- AlLi4N8ScTc2 (#2): ML-r2SCAN meta-GGA electron effective mass 1.76 m_e
- AsBiCu2O6 (#13): ML-r2SCAN meta-GGA electron effective mass 9.0 m_e
- La3CuS5 (P63cm): ML-r2SCAN meta-GGA electron effective mass 1.09 m_e
- LiNO2Y2 (#160): ML-r²SCAN+rVV10 electron effective mass 0.74 m_e
- Cu3FeSe2TaTe3 (#160): ML-r²SCAN+rVV10 electron effective mass 3.9 m_e
- AgPdSbSe3 (#19): ML-r²SCAN+rVV10 electron effective mass 0.57 m_e
- Br4HfI2In2 (#12): ML-r²SCAN+rVV10 electron effective mass 1.29 m_e
- RbAtBr2 (C2/m): ML-r²SCAN+rVV10 electron effective mass 0.89 m_e
- Sr2CaS3 (Immm): ML-r²SCAN+rVV10, without spin-orbit coupling, over all directions electron effective mass 0.42 m_e
- B3H12Sc (#148): ML-r2SCAN meta-GGA electron effective mass 2.52 m_e
- La2S2Se (#162): ML-r²SCAN+rVV10 electron effective mass 0.89 m_e
- C6H4N2O (P21/c): ML-r²SCAN+rVV10 electron effective mass 4.6 m_e
- F3I3Ti2 (#4): ML-r²SCAN+U+rVV10 electron effective mass 10.6 m_e
- O8H9BF5IS (P-1): ML-r²SCAN+rVV10 electron effective mass 4.7 m_e
- RbBePbBr3Cl2 (I4/mmm): ML-r²SCAN+rVV10 electron effective mass 0.58 m_e
- Ca2O3Sr (#71): ML-r2SCAN meta-GGA electron effective mass 0.57 m_e
- BiOI (P4/nmm): ML-r²SCAN+rVV10 electron effective mass 0.32 m_e
- C6H6B2O4F2 (P-1): ML-r²SCAN+rVV10 electron effective mass 3.4 m_e
- K2MnS6Zr2 (#12): ML-r²SCAN+rVV10 electron effective mass 1.13 m_e
- C20H18Br4Cl2At2N2O2 (#2): ML-r²SCAN+rVV10 electron effective mass 4.8 m_e
- HfNa2O3 (#12): ML-r²SCAN+rVV10, without spin-orbit coupling, over all directions electron effective mass 0.62 m_e
- LiMgO2 (#59): ML-r²SCAN+U electron effective mass 1.34 m_e
- GeLa2MoO8 (#82): ML-r2SCAN meta-GGA electron effective mass 3.6 m_e
- RbZn2RhH8 (P-3m1): ML-r2SCAN meta-GGA electron effective mass 0.68 m_e
- BaO6Sr2W (#14): ML-r2SCAN meta-GGA electron effective mass 1.11 m_e
- O11Ra2U3 (#164): ML-r²SCAN+U electron effective mass 19.1 m_e
- AgNiCoO4 (P21): ML-r2SCAN meta-GGA electron effective mass 1.79 m_e
- As2F7HfPr3 (#194): ML-r2SCAN meta-GGA electron effective mass 0.51 m_e
- YCuMnO4 (P2/m): ML-r²SCAN+U electron effective mass 1.73 m_e
- Ag14Fe4O13 (#14): ML-r²SCAN+U electron effective mass 0.59 m_e
- MgTc2O8 (P-3m1): ML-r²SCAN+rVV10 electron effective mass 4.3 m_e
- AlO6SbSr2 (#225): ML-r2SCAN meta-GGA electron effective mass 0.34 m_e